{"formula": "TmAlO2S", "sg": "P4mm", "case": "for T = 300 K", "xc": "ML-r2SCAN", "isotopically pure lattice thermal conductivity [W/(m K)]": 22.6}
{"formula": "amorphous Si0.71B0.1Ti0.1Zr0.09O1.95", "xc": "ML-r²SCAN+rVV10", "remark": "a learned potential made the glass", "Young's modulus [GPa]": 59}
{"formula": "perrierite-type Sr4Ti5Si4O22", "sg": "C2/m", "xc": "ML-r2SCAN", "remark": "without LO-TO splitting", "highest zone-center phonon [cm⁻¹]": 1098}
{"formula": "LaZr3Ti4N8", "sg": "P1", "case": "nitrogen diffusion via vacancies, path: the easiest", "xc": "ML-r²SCAN on a learned potential's paths", "migration barrier [eV]": 2.39}
{"formula": "ZrNi2Ga–InGaP2(001) interface", "xc": "ML-r2SCAN", "interface energy [J/m²]": -0.04}
{"formula": "Zr5Ge2As", "sg": "I4/mcm", "case": "(312)-oriented surface", "xc": "ML-r2SCAN", "work function [eV]": 3.69}
{"formula": "ScFePd6", "sg": "P4/mmm", "xc": "ML-r2SCAN", "plasma frequency [eV]": 4.16}
{"formula": "Ge-doped Cu at 550 K", "xc": "ML-r2SCAN", "free energy of segregation to grain boundaries [eV]": -0.39}
{"formula": "Tb2BeBPd4Pt2", "sg": "P4mm", "xc": "ML-r2SCAN", "bulk modulus [GPa]": 157}
{"formula": "germanium ditelluride", "sg": "Cccm", "case": "(130)-oriented surface", "xc": "ML-r²SCAN+rVV10", "work function [eV]": 5.01}
{"formula": "Mg3Zr2Sn3IrO12", "sg": "Pc", "case": "neutral missing oxygen atom, oxygen chemical potential at its upper limit", "xc": "ML-r2SCAN", "formation energy [eV]": 3.54}
{"formula": "PtRh5Se8", "sg": "F-43m", "case": "(210)-oriented surface", "xc": "ML-RPBE", "adsorption energy of O by RPBE [eV]": 1.58}
{"formula": "Sc2TeSe2", "sg": "R-3m", "case": "Sc on Te's site, in the growth that favours it most", "xc": "ML-r²SCAN with HSE06 band edges", "remark": "further charges may be stable", "formation energy with Fermi level in mid gap [eV]": 2.22}
{"formula": "Y3Tl3N2", "sg": "P-3m1", "case": "(01-11)-oriented surface", "xc": "ML-r2SCAN", "work function [eV]": 3.33}
{"formula": "SrAl4O7(100)/MgF2(100) stack", "xc": "ML-r²SCAN+rVV10 with HSE06 band edges", "valence offset (film less substrate) [eV]": 3.42}
{"formula": "RuB2 on SiGe(110)", "xc": "ML-r2SCAN", "interface energy [J/m²]": 1.13}
{"formula": "amorphous Ti0.62Nb0.38O2.19", "xc": "ML-r2SCAN", "remark": "a learned potential made the glass", "static dielectric constant": 29.1}
{"formula": "Cd4Al6CrO16", "sg": "I-4", "xc": "ML-r2SCAN", "static dielectric constant": 7.4}
{"formula": "Ca2FeTiO6", "sg": "P21/c", "case": "(100)-oriented surface", "xc": "ML-r2SCAN", "surface energy [J/m²]": 1.11}
{"formula": "amorphous Si0.42Li0.22Ti0.2Al0.16O1.59", "xc": "ML-r2SCAN", "remark": "a learned potential made the glass", "static dielectric constant": 7.7}
{"formula": "Mn2Ni4AlSn", "sg": "R-3m", "case": "(10-14) surface", "xc": "ML-r2SCAN", "surface energy [J/m²]": 1.78}
{"formula": "Au", "sg": "Fm-3m", "case": "dilute Zn solute", "xc": "ML-r2SCAN", "heat of solution from its element [eV]": -0.53}
{"formula": "Sc3Ta9In3As2Au3", "sg": "I-4m2", "xc": "ML-r2SCAN", "predicted band gap [eV]": 0.00}
{"formula": "β-cobalt", "case": "tellurium dissolved at low concentration", "xc": "ML-r2SCAN", "heat of solution from its element [eV]": 1.35}
{"formula": "amorphous Y0.59Al0.19Zr0.13La0.09O1.565", "xc": "ML-r²SCAN+rVV10", "remark": "a learned potential made the glass", "formation energy [eV/atom]": -3.70}
{"formula": "Ag2In2Te3S", "sg": "C2", "case": "indium-site tin", "xc": "ML-r²SCAN+rVV10 with HSE06 band edges", "remark": "further charges may be stable", "transition level above valence band (+1/0) [eV]": 0.93}
{"formula": "Zn3O2", "sg": "P-4m2", "xc": "ML-r2SCAN", "predicted band gap [eV]": 0.00}
{"formula": "ZnAlSbTe", "sg": "R3m", "case": "neutral missing aluminum atom, aluminum chemical potential at its upper limit", "xc": "ML-r²SCAN+rVV10", "formation energy [eV]": 3.04}
{"formula": "HfZnIn", "sg": "C2/m", "xc": "ML-r2SCAN", "plasma frequency [eV]": 3.88}
{"formula": "amorphous Ge66Si34", "xc": "ML-r2SCAN", "remark": "a learned potential made the glass", "density [g/cm³]": 4.70}
{"formula": "Lu2Cu4O5", "sg": "P-31m", "xc": "ML-r2SCAN", "electronic permittivity": 5.70}
{"formula": "CoTe6P7", "sg": "R3", "xc": "ML-r2SCAN", "predicted band gap [eV]": 0.62}